Estimated by a model fitted to DFT

Within ML-r2SCAN+rVV10, CuPd(110)/Mo-terminated A15-structured Mo3Si(110) (remark: this method has passed no lab check, and failed one on pairs that react) is found to have a work of separation of 4.14 J m⁻².

Cmcm CrB(111) on P4/mbm Hf3Si2(100) was studied in ML-r2SCAN+rVV10, where its work of separation equals 3.64 J m⁻².

the Zr3Si(100) [P4_2/n]/VIr3(100) [Pm-3m] interface was studied in ML-r2SCAN+rVV10, where its work of separation equals 5.17 J m⁻².

Within ML-r2SCAN+rVV10, the Mo2GaC(0001) [P6_3/mmc]/K(110) [Im-3m] interface is found to have a work of separation of 1.11 J m⁻².

Within ML-r2SCAN+rVV10, Pm-3m YAg(100) on Pm-3n V3Sb(111) is found to have a work of separation of 3.07 J m⁻².

Within ML-r2SCAN+rVV10, Fm-3m Au(100) on R-3m CuAlO2(01-12) (remark: this method failed a lab check: work of separation) is found to have a work of separation of 1.05 J m⁻².

Within ML-r2SCAN+rVV10, TiAl(101)/WC-terminated ζ-Fe2N-structured W2C(110) (remark: this method has passed no lab check, and failed one on pairs that react) is found to have a work of separation of 4.12 J m⁻².

Within ML-r2SCAN+rVV10, R-3m Y2C(0001) on I4/mmm Hf3Te2(001) is found to have a work of separation of 1.55 J m⁻².

Within ML-r2SCAN+rVV10, the Ca3SnO(110) [Pm-3m]/BeS(110) [F-43m] interface is found to have a work of separation of 0.58 J m⁻².

Within ML-r2SCAN+rVV10, the Ti2O(10-10) [P-3m1]/NaInSe2(10-11) [R-3m] interface (remark: this method failed a lab check: work of separation) is found to have a work of separation of 2.49 J m⁻².

the Co(100) [Fm-3m]/GaN(110) [F-43m] interface was studied in ML-r2SCAN+rVV10 (remark: this method failed a lab check: work of separation), where its work of separation equals 2.38 J m⁻².

Within ML-r2SCAN+rVV10, the BaZrO3(110) [Pm-3m]/ZnTiO3(10-14) [R-3] interface is found to have a work of separation of 1.41 J m⁻².

the LaMg(110) [Pm-3m]/TaN(10-10) [P-62m] interface was studied in ML-r2SCAN+rVV10, where its work of separation equals 3.25 J m⁻².

Within ML-r2SCAN+rVV10, Cmcm Pd3Te2(010) on Pnma LaLuO3(001) (remark: this method failed a lab check: work of separation) is found to have a work of separation of 1.04 J m⁻².

the Ga(100) [Cmce]/BaS(100) [Fm-3m] interface was studied in ML-r2SCAN+rVV10 (remark: this method failed a lab check: work of separation), where its work of separation equals 0.63 J m⁻².

the TiC(100) [Fm-3m]/KI(100) [Fm-3m] interface was studied in ML-r2SCAN+rVV10 (remark: this method failed a lab check: work of separation), where its work of separation equals 0.27 J m⁻².

the Li(100) [Im-3m]/MoP(10-10) [P-6m2] interface was studied in ML-r2SCAN+rVV10, where its work of separation equals 2.4 J m⁻².

the Si(111) [Fd-3m]/Cs2HgO2(101) [I4/mmm] interface was studied in ML-r2SCAN+rVV10, where its work of separation equals 0.38 J m⁻².

P-3m1 HfTe2(0001) on P42/mnm TaO2(100) was studied in ML-r2SCAN+rVV10, where its work of separation equals 0.39 J m⁻².

the ScAs(100) [Fm-3m]/Mg(0001) [P6_3/mmc] interface was studied in ML-r2SCAN+rVV10, where its work of separation equals 1.1 J m⁻².

the Ni2Si(001) [Pnma]/Co(0001) [P6_3/mmc] interface was studied in ML-r2SCAN+rVV10, where its work of separation equals 3.95 J m⁻².

Within ML-r2SCAN+rVV10, the Co2Si(100) [Pnma]/ZrO2(001) [P4_2/nmc] interface (remark: this method failed a lab check: work of separation) is found to have a work of separation of 2.07 J m⁻².

Fm-3m Cu(111) on C2/m BaBiO3(111) was studied in ML-r2SCAN+rVV10 (remark: this method failed a lab check: work of separation), where its work of separation equals 1.79 J m⁻².

Within ML-r2SCAN+rVV10, the YB12(100) [Fm-3m]/Ta2C(0001) [P-3m1] interface is found to have a work of separation of 5.26 J m⁻².